Properties predicted by machine learning for possibly hypothetical materials.

ML-r²SCAN+rVV10 with HSE06 band edges run on Ca2SiO4(010)/ScAl3N4(010) [wurtzite (11-20)] heterojunction finished: VBM of Ca2SiO4 relative to ScAl3N4 = -1.20 eV
ML-r²SCAN+rVV10 with HSE06 band edges run on Li2Se(111)/Ca2ZnN2(001) heterojunction finished: VBM of Li2Se relative to Ca2ZnN2 = -1.40 eV
ML-r²SCAN+rVV10 with HSE06 band edges run on RbErS2(0001)/GaAs(111)A heterojunction, coincidence cell 2 (remark: 4f levels left out) finished: VBM of RbErS2 relative to GaAs = 0.81 eV
ML-r²SCAN+rVV10 with HSE06 band edges run on PbTi3O7(100)/WSe2(0001) heterojunction, coincidence cell 2 finished: VBM of PbTi3O7 relative to WSe2 = -0.87 eV
ML-r²SCAN+rVV10 with HSE06 band edges run on hexagonal CuAlO2(10-10)/PbS(111) heterojunction finished: VBM of CuAlO2 relative to PbS = -2.08 eV
ML-r²SCAN+rVV10 with HSE06 band edges run on Ba2SnO4(001)/Cu2MgSiSe4(010) heterojunction finished: VBM of Ba2SnO4 relative to Cu2MgSiSe4 = -1.00 eV
ML-r²SCAN+rVV10 with HSE06 band edges run on I-42d CuInTe2(001) on Pm-3m BaSnO3(100) finished: VBM of CuInTe2 relative to BaSnO3 = 2.10 eV
ML-r²SCAN+rVV10 with HSE06 band edges run on Li2S(110)/ZrSe3(001) heterojunction finished: VBM of Li2S relative to ZrSe3 = -0.19 eV
ML-r²SCAN+rVV10 with HSE06 band edges run on ZnAl2O4(110)/Zn2SnO4(010) [spinel (110)] heterojunction finished: VBM of ZnAl2O4 relative to Zn2SnO4 = -0.63 eV
ML-r²SCAN+rVV10 with HSE06 band edges run on Si2N2O(110)/BaWO4(101) heterojunction finished: VBM of Si2N2O relative to BaWO4 = 1.67 eV
ML-r²SCAN+rVV10 with HSE06 band edges run on Fm-3m K2Se(111) on P-3m1 MgCl2(0001) finished: VBM of K2Se relative to MgCl2 = 5.29 eV
ML-r²SCAN+rVV10 with HSE06 band edges run on SiO2(100) [I-42d]/ZnAl2O4(110) heterojunction finished: VBM of SiO2 relative to ZnAl2O4 = -1.42 eV
ML-r²SCAN+rVV10 with HSE06 band edges run on P4/nmm AgLaOS(001) on Fm-3m BaSe(100) finished: VBM of AgLaOS relative to BaSe = 0.52 eV
ML-r²SCAN+rVV10 with HSE06 band edges run on Zn3P2(001)/WSe2(0001) heterojunction finished: VBM of Zn3P2 relative to WSe2 = 0.95 eV
ML-r²SCAN+rVV10 with HSE06 band edges run on GdScO3(110)/Rb2TeCl6(111) heterojunction (remark: 4f levels left out) finished: VBM of GdScO3 relative to Rb2TeCl6 = 0.57 eV
ML-r²SCAN+rVV10 with HSE06 band edges run on Cu3NbSe4(110)/MgO2H2(0001) heterojunction, coincidence cell 2 finished: VBM of Cu3NbSe4 relative to MgO2H2 = 2.21 eV
ML-r²SCAN+rVV10 with HSE06 band edges run on Bi4Si3O12(110)/PtAs2(110) heterojunction finished: VBM of Bi4Si3O12 relative to PtAs2 = -2.13 eV
ML-r²SCAN+rVV10 with HSE06 band edges run on P4/nmm BaZrN2(001) on Fd-3m Si(110) finished: VBM of BaZrN2 relative to Si = 0.07 eV
ML-r²SCAN+rVV10 with HSE06 band edges run on trigonal La2O3(0001)/TlInS2(0001) heterojunction finished: VBM of La2O3 relative to TlInS2 = -2.04 eV
ML-r²SCAN+rVV10 with HSE06 band edges run on GeSb2Te4(0001)/CuInSe2(110) heterojunction finished: VBM of GeSb2Te4 relative to CuInSe2 = 0.36 eV
ML-r²SCAN+rVV10 with HSE06 band edges run on F-43m TiCoSb(110) on Fd-3m Si(100) finished: VBM of TiCoSb relative to Si = -0.33 eV
ML-r²SCAN+rVV10 with HSE06 band edges run on trigonal Si3N4(10-10)/ScPtSb(110) heterojunction finished: VBM of Si3N4 relative to ScPtSb = -2.45 eV
ML-r²SCAN+rVV10 with HSE06 band edges run on CaTiO3(100)/hexagonal GaN(10-10) heterojunction, coincidence cell 2 finished: VBM of CaTiO3 relative to GaN = -1.96 eV
ML-r²SCAN+rVV10 with HSE06 band edges run on AuI(001)/MgF2(110) heterojunction finished: VBM of AuI relative to MgF2 = 6.13 eV
ML-r²SCAN+rVV10 with HSE06 band edges run on cubic SrZrO3(110)/LiCl(100) heterojunction finished: VBM of SrZrO3 relative to LiCl = 0.70 eV
ML-r²SCAN+rVV10 with HSE06 band edges run on AlP(110)/CuScO2(11-20) heterojunction finished: VBM of AlP relative to CuScO2 = 0.76 eV
ML-r²SCAN+rVV10 with HSE06 band edges run on trigonal GeO2(10-11)/InVO4(001) heterojunction finished: VBM of GeO2 relative to InVO4 = -0.84 eV
ML-r²SCAN+rVV10 with HSE06 band edges run on Y2Si2O7(110)/SnO(001) heterojunction finished: VBM of Y2Si2O7 relative to SnO = -3.40 eV
ML-r²SCAN+rVV10 with HSE06 band edges run on P63mc BeO(11-20) on P42/mnm MgF2(101) finished: VBM of BeO relative to MgF2 = 2.18 eV
ML-r²SCAN+rVV10 with HSE06 band edges run on SnS2(0001)/BaTe3(001) heterojunction finished: VBM of SnS2 relative to BaTe3 = -0.97 eV
ML-r²SCAN+rVV10 with HSE06 band edges run on YAlO3(001)/Rb2S(110) heterojunction, coincidence cell 2 finished: VBM of YAlO3 relative to Rb2S = -1.61 eV
ML-r²SCAN+rVV10 with HSE06 band edges run on Si2N2O(010)/RuP2(101) heterojunction finished: VBM of Si2N2O relative to RuP2 = -1.87 eV